hafnium platinum boride HfPtB (No. 62)
functional: ML-DFT (r2SCAN)
stiffness coefficient c13: 166 GPa

ScPt2Ag2 intermetallic (No. 139)
functional: ML-DFT (r2SCAN)
stiffness coefficient c13: 118 GPa

calcium rhodium antimonide Ca4Rh2Sb3 (No. 12)
functional: ML-DFT (r2SCAN)
stiffness coefficient c13: 31 GPa

lanthanum platinum zinc germanide LaPt4Zn2Ge (No. 123)
functional: ML-DFT (r2SCAN)
stiffness coefficient c13: 122 GPa

Mg3SnGeO7 (I-4)
functional: ML-DFT (r2SCAN)
stiffness coefficient c13: 97 GPa

Sr3HfMnV3O14 (No. 62)
functional: ML-r²SCAN+U
stiffness coefficient c13: 63 GPa

AlGaGeBi12 (No. 4)
functional: ML-r²SCAN+rVV10
stiffness coefficient c13: 25 GPa

Lu4As2O9 (P1)
functional: ML-DFT (r2SCAN)
stiffness coefficient c13: 50 GPa

Pd2SnF6 (P42/mnm)
functional: ML-DFT (r2SCAN)
stiffness coefficient c13: 66 GPa

Si4ZnIn5 (P-1)
functional: ML-DFT (r2SCAN)
stiffness coefficient c13: 36 GPa

Ce2MnFe4B2Pt25 (I4/mcm)
functional: ML-DFT (r2SCAN)
stiffness coefficient c13: 181 GPa

Ca2Ga5SiNiRh11 (No. 123)
functional: ML-DFT (r2SCAN)
stiffness coefficient c13: 128 GPa

Y2Mg5Sc3In10S20 (No. 146)
functional: ML-DFT (r2SCAN)
stiffness coefficient c13: 34 GPa

silver hafnium telluride Ag2HfTe3 (No. 11)
functional: ML-r²SCAN+rVV10
stiffness coefficient c13: 20 GPa

YNi2CP (No. 63)
functional: ML-DFT (r2SCAN)
stiffness coefficient c13: 122 GPa

Ba10AlCuNi3Au (P-4m2)
functional: ML-r²SCAN+rVV10
stiffness coefficient c13: 12 GPa

ZrPtGe (Pnma)
functional: ML-DFT (r2SCAN)
stiffness coefficient c13: 115 GPa

TbCu4B4 (P42/nmc)
functional: ML-DFT (r2SCAN)
stiffness coefficient c13: 98 GPa

AlNi2Ir4Pt intermetallic (No. 123)
functional: ML-DFT (r2SCAN)
stiffness coefficient c13: 224 GPa

Ba2GaTe4 (P21/c)
functional: ML-r²SCAN+rVV10
stiffness coefficient c13: 20 GPa

LiCu5As2S8 (No. 6)
functional: ML-r²SCAN+rVV10
stiffness coefficient c13: 47 GPa

MgWNi14 intermetallic (No. 123)
functional: ML-DFT (r2SCAN)
stiffness coefficient c13: 167 GPa

La6Hf14Mg21Sc9Ga20 (No. 15)
functional: ML-DFT (r2SCAN)
stiffness coefficient c13: 37 GPa

barium nickel hafnium sulfide BaNiHfS3 (No. 148)
functional: ML-DFT (r2SCAN)
stiffness coefficient c13: 43 GPa